Rh2InSi (space group Pnma), (100) facet by ML-r2SCAN => surface energy 1.41 J/m²
RbNa3S10 (space group P2_1/c), (010) facet by ML-r2SCAN => surface energy 0.19 J/m²
Cs2Th(NO3)6 (space group P2_1/c), (011) facet by ML-r2SCAN => surface energy 0.16 J/m²
Zr3N2 (space group R3m), (10-14) facet by ML-r2SCAN => surface energy 2.02 J/m²